ML-DD-RSH-CAM predicts that a Vac_O center in PdSO4 in C2/c, monoclinic (remark: further charges may be stable) has a trap level Et − Ev (0/-) of 3.82 eV.
ML-HSE06 with spin–orbit coupling predicts that the junction between GaAs0.5625P0.4375 and In0.0625Al0.8125Ga0.125As on AlAs0.1875Sb0.8125(110) (remark: this method failed a lab check) has a conduction-band edge of In0.0625Al0.8125Ga0.125As above that of GaAs0.5625P0.4375 of 0.63 eV.